ML estimates for materials that may not exist (not simulated directly).

Calculations on ZnGa(PO4)(SO4) (I-4m2) with ML-DFT-r2SCAN yield a K0 of 128 GPa.